Estimates for ideal, clean interfaces

| compound | functional | ideal work of separation (W_sep) [J/m2] |
|---|---|---|
| Pmn2₁ Cu₂MgSiS₄ (010)/I4₁/amd CaCrO₄ (100) junction | ML-estimated r²SCAN+rVV10 | 0.67 |
| P4₃2₁2 SiO₂ (001)/P3̄m1 Rb₂PtC₂ (101̄0) junction | ML-estimated r²SCAN+rVV10 | 0.89 |